# Machine-learning estimates (not simulated directly)

ML-r2SCAN with HSE06 band edges gives Si(001) covered by Ta2Co (remark: this method failed a lab check) an E_c − E_F at the interface of 0.50 eV. ML-r2SCAN gives Bi3TaO7 in P-1 a shear modulus G of 48.7 GPa.